Machine-learning estimates, not calculations

* SrF2(111) covered by Nb2Se3(10-1): ML-r2SCAN+rVV10 (remark: this method failed a lab check: work of separation) ideal work of separation 0.47 J/m²
* ZrRu(110) covered by Ba3SnO(100): ML-r2SCAN+rVV10 ideal work of separation 1.91 J/m²
* Fm-3m ZrN(100) on Fd-3m Ag2MoO4(110): ML-r2SCAN+rVV10 (remark: this method failed a lab check: work of separation) ideal work of separation 2.83 J/m²
* AlAs(111)A covered by MgAl2Se4(0001): ML-r2SCAN+rVV10 ideal work of separation 0.37 J/m²
* V3S(110) covered by Nb2B3(111): ML-r2SCAN+rVV10 ideal work of separation 3.92 J/m²
* TmMg(110) covered by MnGa(001): ML-r2SCAN+rVV10 ideal work of separation 2.84 J/m²
* Fd-3m LaPt2(111) on P4/mmm TaRu(110): ML-r2SCAN+rVV10 ideal work of separation 3.57 J/m²
* I-42m Cu2CdSiTe4(110) on Pnma ThSe2(101): ML-r2SCAN+rVV10 ideal work of separation 0.47 J/m²
* Gd2BiO2(101) covered by YB4(100): ML-r2SCAN+rVV10 ideal work of separation 2.13 J/m²
* Cmcm TiSi2(010) on I-42m Cu2CdSiTe4(110): ML-r2SCAN+rVV10 (remark: this method failed a lab check: work of separation) ideal work of separation 1.52 J/m²
* Bi3Se4(0001) covered by V2B3(111): ML-r2SCAN+rVV10 ideal work of separation 1.53 J/m²
* InN(0001)A covered by RbErS2(0001): ML-r2SCAN+rVV10 ideal work of separation 0.5 J/m²
* Ca4As2O(101) covered by CaMg2Bi2(0001): ML-r2SCAN+rVV10 ideal work of separation 1.16 J/m²
* Fm-3m PaAs(100) on P63/mmc Pt2Si3(10-10): ML-r2SCAN+rVV10 ideal work of separation 1.9 J/m²
* Ti2InN(0001) covered by Sc5Ge3(0001): ML-r2SCAN+rVV10 ideal work of separation 3.44 J/m²
* YGe(010) covered by Mo2B(211): ML-r2SCAN+rVV10 ideal work of separation 3.37 J/m²
* I4/mmm VNi3(112) on P4/mmm MnPd(110): ML-r2SCAN+rVV10 ideal work of separation 3.9 J/m²
* Y2GeO5(20-1) covered by Nb3B4(001): ML-r2SCAN+rVV10 (remark: this method failed a lab check: work of separation) ideal work of separation 2.27 J/m²
* Rh(001) on Mo2N(001) (anti-anatase structure): ML-r2SCAN+rVV10 (remark: this method has passed no lab check, and failed one on pairs that react) ideal work of separation 4.34 J/m²
* Ni3C(11-23) covered by Tl(10-10): ML-r2SCAN+rVV10 ideal work of separation 2.08 J/m²
* Im-3m Nb(110) on I4/mmm Sr2ZnN2(001): ML-r2SCAN+rVV10 (remark: this method failed a lab check: work of separation) ideal work of separation 2.04 J/m²
* HfGe2(001) covered by β-Co(100): ML-r2SCAN+rVV10 ideal work of separation 3.73 J/m²
* P-6m2 NbN(10-10) on Cmc21 MoP2(111): ML-r2SCAN+rVV10 ideal work of separation 1.34 J/m²
* KNdTe2(10-11) covered by Ag(100): ML-r2SCAN+rVV10 (remark: this method failed a lab check: work of separation) ideal work of separation 0.63 J/m²